Learned estimates of DFT results:

WO7N2 in P2_1, No. 4 was studied in ML-DD-r²SCANH, where its smallest vertical gap relative to the band gap E_g, both from DD-r2SCANH equals 0.03 eV.